We used a machine-learned model to estimate what the named method would give for every value below; these are not calculations or measurements. Some random noise has been added.

What does ML-r2SCAN give for the segregation energy (negative when the best interface site is more stable than a site inside the semiconductor) of LaRh2 (relaxed from COD 1539384) on SiGe(001) with interstitial Mo at the interface (remark: an idealized interface)? -1.6 eV.
Question: For the first-neighbour pair formed by the Na interstitial and an interstitial Na atom in BN (P63/mmc) (remark: all defects neutral), what is the defect-pair binding energy in ML-HSE06? Answer: 1.5 eV.
The value we adopt for the ML-r2SCAN+rVV10 relaxed separation work (lower of the values for leaving the impurity on the film or on the substrate) of Pd(111) on TiN(001) (rock salt structure) with 7.8e14 S atoms per square centimetre between them (remark: this method has passed no lab check, and failed one on pairs that react) is about 1.5 J/m².
As for a single H interstitial sitting between the amorphous Ta0.6Si0.4O2.3 film and the Si(001) surface (remark: an idealized interface; a learned potential made the glass), the bulk-to-interface transfer energy (dopant energy at the best interface site minus that in the semiconductor) with ML-r2SCAN comes out at 0.05 eV.
ML-HSE06 | the Ag interstitial and one Mn atom in an interstitial position side by side in wurtzite ZnO | neutral-state binding energy | 0.6 eV
